Estimates, from a fitted model

For each compound: ML-estimated band gap [eV]; ML-estimated energy of formation [eV/atom]; ML-estimated bulk modulus [GPa]; ML-estimated thermal conductivity [W/mK]
Ga0.97Sb1.03Te0.3, 0.62 -0.25 48.9 3.04
K3NaGe3Se8, 2.29 -0.84 16.9 0.75
EuTiO3I (C2/m, #12), 2.22 -3.00 66 2.56
TbGeCrS4, 1.18 -1.21 67 1.08
Pr3Ge2IS8, 2.51 -1.52 47.1 0.86
Zr3Ti1.5Mn0.5Pb5O15 (R3m, #160), 3.10 -2.55 112 1.27
Na6Mg9Sc2Sn6S27, 2.53 -1.27 44.1 1.20
Ca3TaFe3Ge2O14, 2.77 -2.47 108 1.83
MgSSb, 1.33 -0.91 43.5 2.39
Cs2BeBr0.7Cl3.3, 7.20 -2.11 14.7 0.60
InLi1.75Sb5.52As0.23Se11, 1.06 -0.43 30.3 0.58
Li0.5Zn0.84Ge1.16Ga0.5N3, 3.19 -0.48 151 9.8
Hf3Zn6MoSe6O9, 1.98 -1.93 65 1.83
Sc0.97TlSb0.03S2, 1.46 -1.52 54 1.36
YbY3S6, 2.03 -2.36 76 1.85
Ba4ZnSb3, 0.75 -1.06 31.3 0.97
CdGa4Sb4S, 0.82 -0.30 58 3.89
BaCuSeO (P4/nmm, #129), 1.07 -1.65 55 1.54
CsRbAg3BiTe4, 0.91 -0.50 24.0 0.240
Bi2Br4O13, 3.87 -0.29 36.8 1.07
BaTi0.2Zr0.8O3, 3.74 -3.61 151 3.74
Ca0.8Sr0.2MoO4, 4.39 -2.67 77 3.32
NaCa4SbO7, 4.70 -2.79 105 2.18
Rb0.96Cs0.04H, 4.73 -0.27 10.3 2.20
Zr0.32Ti0.68S3, 1.23 -1.37 45.9 3.01
Y2Sm3Se7Br, 1.68 -2.14 63 0.80
Na2Al10OsSe18, 2.30 -1.04 31.8 1.27
In2FeS3.65Se0.35, 1.34 -0.69 54 2.07
Na2TiCu2S4, 1.81 -1.10 41.2 1.39
InCuSe1.11S0.89, 1.17 -0.56 61 3.87
AgIn2PSe2 (I-4m2, #119), 1.12 -0.43 51 1.43
LiCdPSe4, 2.46 -0.61 30.0 1.34